Neural-network predictions for real and hypothetical materials:

crystal & space group & theory & estimated VBM–CBM gap [eV] \\
\hline
intermetallic V$_{3}$Bi$_{5}$Cu$_{2}$ & P4/mmm, #123 & ML-r2SCAN meta-GGA & 0.00 \\
LaNiCuGa5 & Imm2 & ML-r2SCAN meta-GGA & 0.00 \\